Estimates, from a fitted model

For each compound: ML-estimated volume per atom [Å³/atom]; ML-estimated melting point T_m [K]; ML-estimated enthalpy of formation [eV atom⁻¹]
Be0.98Eu0.02 | 8.9 1833 -0.09
K₂CrH₂OF₅ | 13.3 866 -2.5
Eu₂Sm₂Pt₃ | 25 1547 -1.0
SrCa₃P₂HF₁₉ | 13.0 717 -3.4
La₈Fe₄Br₇ | 29 1224 -1.2
Al₄CsMg₄Fe₁₂O₂₈ | 11.0 1773 -2.3
BaEr₂CuSe₄ (space group Cmcm, orthorhombic) | 25 1663 -1.8
B₅C₂F₉ | 12.7 318 -2.3